Learned estimates of DFT results for real and hypothetical materials (not simulated directly).

formula, space group, case, method, remark, result
Zr3SiC, P1, -, ML-r²SCAN, -, orientation-averaged linear expansion coefficient α(300 K) 6.4 ppm/°C
UPaLiO6, C2/m, -, ML-r²SCAN, -, predicted band-gap energy 2.05 eV
CuPd3Sr4, Pmm2, -, ML-r²SCAN, -, rigidity modulus 19.5 GPa
CuAgY2O4, P-6m2, "Cu_i defect, in the growth that favours it most", ML-r²SCAN with HSE06 band edges, further charges may be stable, defect formation energy with E_F halfway between the VBM and CBM 2.06 eV
β-Al1.25In0.25Ga0.5O3/β-Al0.5In0.25Ga1.25O3 on β-AlIn0.25Ga0.75O3(010), -, -, an ML model of a dielectric-dependent hybrid with spin–orbit coupling, this method failed a lab check, VBM of β-Al1.25In0.25Ga0.5O3 relative to β-Al0.5In0.25Ga1.25O3 -0.25 eV
KFrMgSnS4, P2/c, -, ML-r²SCAN+rVV10, -, predicted band-gap energy 2.63 eV
nickel diantimonide (NiSb2), Cmmm, -, ML-r²SCAN, -, ω_p 5.07 eV
"amorphous Sr-Sn-O-N (cation ratio Sr:Sn = 76:24, N/(N+O) = 0.19)", -, -, ML-r²SCAN with HSE06's shift, a learned potential made the glass; this method failed a lab check, predicted Tauc band gap 2.72 eV